At the ML-r²SCAN+rVV10 level, B11H10Br2Pt4 (space group C2/c) shows a mean electron effective mass of 1.30 electron masses.
At the ML-r²SCAN+rVV10 level, monoclinic Na3CeBi2Se3S3 (space group C2/m) shows a mean electron effective mass of 0.70 electron masses.
According to ML-r²SCAN, tetragonal Tl2Ca2TiS6 (space group P-42m) has a mean electron effective mass of 1.12 electron masses.
According to ML-r²SCAN, triclinic Li2Hf2Zr2AlGaN8 (space group P-1) has a mean electron effective mass of 0.58 electron masses.
At the ML-r²SCAN+rVV10, without spin-orbit coupling, over all directions level, triclinic KGdInSi2PS5 (space group P-1) shows a mean electron effective mass of 4.8 electron masses.
According to ML-r²SCAN, Na4YPu3Se8 (space group R-3m) has a mean electron effective mass of 15.3 electron masses.
According to ML-r²SCAN+rVV10, monoclinic K4CeO4 (space group C2/m) has a mean electron effective mass of 21.3 electron masses.
At the ML-r²SCAN level, K3LaV2O8 (space group P21/m) shows a mean electron effective mass of 5.3 electron masses.
According to ML-r²SCAN+rVV10, tetragonal Rb2SrSnTe4 (space group I-42m) has a mean electron effective mass of 0.43 electron masses.
At the ML-r²SCAN+rVV10 level, monoclinic Sn4ZnTe5 (space group C2) shows a mean electron effective mass of 0.237 electron masses.
According to ML-r²SCAN+rVV10, W3MoSe4S4 (space group P3m1) has a mean electron effective mass of 0.52 electron masses.
At the ML-r²SCAN level, Cu2MnGeS4 (space group Cc) shows a mean electron effective mass of 0.43 electron masses.
At the ML-r²SCAN level, LaV3O9 (space group P63/m) shows a mean electron effective mass of 5.7 electron masses.
At the ML-r²SCAN+rVV10 level, triclinic C4H6AgN3O3W (space group P-1) shows a mean electron effective mass of 5.4 electron masses.
At the ML-r²SCAN+rVV10 level, C18H12Cl2N2O4 (space group P-1) shows a mean electron effective mass of 6.3 electron masses.
At the ML-r²SCAN+rVV10 level, triclinic Sr(HSeO3)2 (space group P-1) shows a mean electron effective mass of 2.56 electron masses.
At the ML-r²SCAN+rVV10 level, rhombohedral K2Rb6HfMn3Pt12S24 (space group R3m) shows a mean electron effective mass of 1.42 electron masses.
According to ML-r²SCAN, triclinic Rb2SrBeH6 (space group P-1) has a mean electron effective mass of 0.72 electron masses.
According to ML-r²SCAN+rVV10, triclinic C7H3Cl2NO4 (space group P-1) has a mean electron effective mass of 6.7 electron masses.
At the ML-r²SCAN+rVV10 level, rhombohedral RbGaSe2 (space group R-3m) shows a mean electron effective mass of 0.33 electron masses.
At the ML-r²SCAN level, cubic MgRh2Se4 (space group Fd-3m) shows a mean electron effective mass of 0.44 electron masses.
At the ML-r²SCAN+rVV10 level, rhombohedral BeSc2Po4 (space group R-3m) shows a mean electron effective mass of 0.67 electron masses.
According to ML-r²SCAN+rVV10, triclinic C12H15B3O (space group P-1) has a mean electron effective mass of 6.7 electron masses.
At the ML-HSE06 with spin-orbit coupling where it matters, over all directions level, monoclinic SrCa2Y6Se6S6 (space group P2) (carriers: electrons) shows a mean electron effective mass of 0.50 electron masses.
At the ML-r²SCAN level, orthorhombic CaCu2O3 (space group Cmmm) shows a mean electron effective mass of 2.54 electron masses.
According to ML-r²SCAN+U+rVV10, trigonal KRb3NaCeUBr12 (space group P3) has a mean electron effective mass of 36 electron masses.
According to ML-r²SCAN+U+rVV10, Cs2MoBr4Cl2 (space group C2/m) has a mean electron effective mass of 5.6 electron masses.
According to ML-r²SCAN, Na6PdF8 (space group Fm-3m) has a mean electron effective mass of 9.1 electron masses.
At the ML-r²SCAN+rVV10 level, monoclinic C7H7ZnNO6 (space group C2/c) shows a mean electron effective mass of 6.5 electron masses.
According to ML-r²SCAN+rVV10, trigonal RbLi2AcSb2 (space group P-3m1) has a mean electron effective mass of 0.59 electron masses.
At the ML-r²SCAN+rVV10 level, hexagonal OsV2S6 (space group P6_3/mcm) shows a mean electron effective mass of 1.98 electron masses.
At the ML-r²SCAN+rVV10 level, C10H18I2O4Hf (space group C2/c) shows a mean electron effective mass of 12.1 electron masses.